These notes report only estimates from a machine-learned model of what the named methods would give, not calculations or measurements. Some random noise has been added.

The ML-estimated r2SCAN data give the relaxed adhesion energy (work per area to split the interface, minimized over which surface keeps the impurity) for Al(111) on Ti-ended TiB2(0001) (aluminium diboride structure) with 9.0 O atoms per square nanometre between them (remark: not checked against measurements) as 1.8 J/m².
In the ML-estimated r2SCAN+rVV10 description of the interface between La(001) and GaN(11-20) (wurtzite structure) containing 7.9e14 B atoms per square centimetre (remark: this method failed its lab check), the work of adhesion (energy per area to part the interface into relaxed surfaces, leaving the impurity where the energy is lower) is about 2.2 J/m².
The entry for the Ag(111)-on-B-ended VB2(0001) (aluminium diboride structure) interface carrying 11.1 atoms of B per square nanometre (remark: this method has passed no lab check, and failed one on pairs that react) records the ML-estimated r2SCAN+rVV10 work of separation (relaxed, with the impurity staying on whichever surface gives the lower energy) as about 1.95 J/m².
At the ML-estimated r2SCAN+rVV10 level, the relaxed work of separation for BaSO4(100) (baryte structure) covered first with a sheet density of 9.1e14 Mn atoms per cm² and then with Ru(0001) (remark: this method failed a lab check: a work of adhesion's change between two substrates) is 1.16 J/m2.
In this work, the work of adhesion (energy per area to part the interface into relaxed surfaces, leaving the impurity where the energy is lower) for the interface between Ru(0001) and baddeleyite-type HfO2(001) containing Cl impurities at 5.1e14 cm⁻² (remark: not checked against measurements) at the ML-estimated r2SCAN level is about 0.1 J/m2.
For Co(0001) on Sr-ended orthorhombic perovskite-type SrHfO3(101) with 6.0e14 Cr atoms per square centimetre where the two meet (remark: this method failed a lab check: a work of adhesion's change between two substrates), ML-estimated r2SCAN+rVV10 gives the relaxed separation work as 2.0 J/m2.
At the ML-estimated r2SCAN+rVV10 level, the relaxed film-substrate work of separation for the interface between Pt(001) and BiOCl(001) (matlockite structure) containing H at an areal density of 5.3 nm^-2 (remark: this method failed a lab check: a work of adhesion's change between two substrates) is about 0.44 J/m2.
Method: ML-estimated r2SCAN+rVV10; property: work of separation (relaxed, with the impurity staying on whichever surface gives the lower energy); structure: the Cu(111)/YF3(010) (β-YF3 structure) boundary decorated with 9.0 atoms of C per square nanometre (remark: this method failed a lab check: a work of adhesion's change between two substrates); value: about 0.44 J/m².
In the ML-estimated r2SCAN+rVV10 description of the Ta(110)/LiYF4(101) (scheelite structure) interface with O at an areal density of 2.2 nm^-2 (remark: this method failed a lab check: a work of adhesion's change between two substrates), the relaxed interfacial work of separation is 0.74 J/m².
The value we adopt for the ML-estimated r2SCAN work of separation (relaxed separated slabs minus the joined interface, per unit area, with the impurity on its preferred side) of the W(110)/NaF(001) (rock salt structure) junction incorporating F impurities at 7.2e14 cm⁻² (remark: not checked against measurements) is 0.39 J/m2.
Note on the Ta(110)/rock salt-type MgO(110) stack with 0.82 ML of S between the layers (remark: this method failed a lab check: a work of adhesion's change between two substrates): interfacial work of separation with ML-estimated r2SCAN+rVV10 is about 1.1 J/m².
For Cu(001) deposited over O at an areal density of 7.4 nm^-2 on FeSi-type CoSi(110) (remark: this method has passed no lab check, and failed one on pairs that react), the interfacial work of separation (both surfaces relaxed, impurity retained by the one that binds it more strongly) at the ML-estimated r2SCAN+rVV10 level of theory is about 1.99 J/m².
